Estimates, from a fitted model

For each compound: ML-estimated Debye temperature [kelvins]; ML-estimated linear expansion coefficient [10⁻⁶/K]
CY2Fe2Rh2 is 300 9.9
cubic Al1.01Co0.0099Fe0.4851Ni0.495 (Pm-3m, No. 221) is 590 12.3
CeAu6Sn6 is 170 15.9
KVCuO4 is 350 15.4
BaAs4O8 is 260 18.9
Cu4Ce3Si4 is 330 12.8
Tb3Fe62N14 is 360 8.7
Cl2Os is 170 16.1
Pt0.97Pd0.03 is 240 8.9
LaSb2W2 is 240 10.2
hexagonal DyAlCr (P63/mmc, No. 194) is 310 11.9
NdTa6Cr6 is 320 7.1
rhombohedral C12O (R-3m, No. 166) is 790 10.8
NbB2Al is 770 7.8
CaPdP3 is 360 11.2
Zr2MoO is 350 8.1